Machine-learning estimates, not calculations

| formula | symmetry | system | method | remark | result |
|---|---|---|---|---|---|
| ferroelectric orthorhombic hafnium oxide | - | lutetium–lithium complex (Lu_Hf–Liᵢ) | estimated HSE06 | shallow levels aren't counted | E(0/2-) - E_VBM 5.61 eV |
| alpha-alumina | - | sulfur–copper complex (S_O–Cuᵢ) | ML-estimated HSE06 | shallow levels aren't counted | E(4+/3+) - E_VBM 0.62 eV |
| 3C-silicon carbide | - | antimony–nitrogen complex (Sb_C–Nᵢ) | ML-HSE06 | shallow levels aren't counted | E(+/0) - E_VBM 0.92 eV |
| beta-silicon nitride | - | gallium–magnesium complex (Ga_Si–Mg_Si) | ML-estimated HSE06 | shallow levels aren't counted | E(-/2-) - E_VBM 1.26 eV |
| monoclinic ZrO2 | P21/c | Ga on Zr's site next to Te on O's site | ML-HSE06 | shallow levels aren't counted | E(3+/+) - E_VBM 1.53 eV |
| alpha-calcium fluoride | - | vacancy–chromium complex (V_Ca–Crᵢ) | ML-estimated HSE06 | shallow levels aren't counted | E(2+/+) - E_VBM 1.13 eV |
| zinc-blende SiGe | F4̄3m, No. 216 | tin–vacancy complex (Sn_Si–V_Si), atomically ordered alloy | surrogate HSE06 | shallow levels aren't counted | E(+/0) - E_VBM 0.1 eV |
| hexagonal gallium nitride | - | iron–lanthanum complex (Fe_Ga–La_Ga) | estimated HSE06 | shallow levels aren't counted | acceptor ionization energy (0/-) 2.7 eV |
| h-boron nitride | - | gallium–potassium complex (Ga_B–K_B) | surrogate HSE06 | shallow levels aren't counted | acceptor ionization energy (0/-) 2.52 eV |
| diamond cubic silicon | - | lithium in an interstitial position neighboring vanadium in an interstitial position | estimated HSE06 | shallow levels aren't counted | E(2+/+) - E_VBM 0.53 eV |
| β-Ga2O3 | C2/m | Sc on Ga's site next to interstitial Cl | ML-estimated HSE06 | shallow levels aren't counted | acceptor ionization energy (0/-) 3.45 eV |
| IGZO (InGaZnO₄) | P2/m, No. 10 | tin–iron complex (Sn_Ga–Feᵢ), atomically ordered alloy | estimated HSE06 | shallow levels aren't counted | E(4+/3+) - E_VBM 0.2 eV |